Output of a DFT surrogate:

We ran ML-r2SCAN+rVV10 on a (101) slab of SnSe$_{2}$ (tin(IV) selenide) (space group I$\bar{4}$2d) (from the bulk band edges) and found that its ionization energy is 5.97 eV.
When amorphous ZrO$_{2}$ with a Ca$_{3}$Ni overlayer is calculated with ML-DFT-r2SCAN (remark: a learned potential made the glass; this method failed a lab check), the effective work function is 3.55 eV.
When N on S's site in MoS2 (space group P63/mmc) (in the growth that favours it most) is calculated with ML-r2SCAN+rVV10 with HSE06 band edges (remark: further charges may be stable), the formation energy with Fermi level in mid gap is 1.12 eV.
We ran ML-r2SCAN+rVV10 with HSE06 band edges on AuCu3-type TmIn$_{3}$(110) on orthorhombic NaAlF$_{4}$(010) (remark: this method failed a lab check; 4f levels left out) and found that its electron barrier is 1.31 eV.
When a neutral vacant Pd site (VPd) in LaPd$_{2}$Ge$_{2}$ (space group I4/mmm) (μ_Pd at the Pd-rich limit) is calculated with ML-DFT-r2SCAN, the formation energy is 1.45 eV.
When Nb$_{6}$Zn$_{7}$ (10$\bar{1}$4) (space group R$\bar{3}$m) is calculated with ML-DFT-r2SCAN, the surface energy is 2.27 J/m2.
We ran ML-DFT-r2SCAN on In$_{2}$SnTe (116) (space group I$\bar{4}$2d) and found that its ionization energy is 4.62 eV.
We ran ML-DFT-r2SCAN on BaAu$_{3}$GaAl (111) (space group Cmcm) and found that its surface energy is 0.76 J/m2.
When 1L BiOCl supported on ZrSiSe is calculated with ML-r2SCAN+rVV10 with HSE06 band edges (remark: this method failed a lab check), the electron barrier is 0.22 eV.
We ran an ML model of a dielectric-dependent hybrid + spin-orbit coupling on La0.5Y0.5Al0.25Sc0.75O3/Ba0.5Pb0.5HfO3 on AgTaO3(001) (remark: this method failed a lab check) and found that its electron barrier from the first layer into the second is -2.00 eV.
When Ce$_{15}$PaAl$_{9}$C$_{2}$ (space group Imm2) is calculated with ML-DFT-r2SCAN, the bulk modulus is 51.3 GPa.
When Zn$_{2}$Ge$_{3}$O$_{8}$ (space group P$\bar{3}$) is calculated with ML-DFT-HSE06, the estimated band gap is 4.26 eV.
When β-In0.25Ga1.75O3/β-Al1.5Ga0.5O3 on β-Al1.5In0.5O3(−201) is calculated with an ML model of a dielectric-dependent hybrid + spin-orbit coupling (remark: this method failed a lab check), the hole barrier from the first layer into the second is 0.50 eV.
When La3Au2Ge2 (space group C2/m) is calculated with ML-DFT-r2SCAN, the plasma frequency is 2.68 eV.
We ran an ML model of the study of a defect (r2SCAN+rVV10, against HSE06's band edges) on H at an interstitial site (H$_{i}$) in Be$_{2}$GeSiAs$_{4}$ (space group Pc) (remark: further charges may be stable) and found that its defect's formation energy in mid-gap, under the growth that favours it is 2.06 eV.
We ran ML-r2SCAN+rVV10 with HSE06 band edges on face-centered cubic Ag(111) on monoclinic BiS$_{2}$(110) (remark: this method failed a lab check) and found that its electron barrier is 0.36 eV.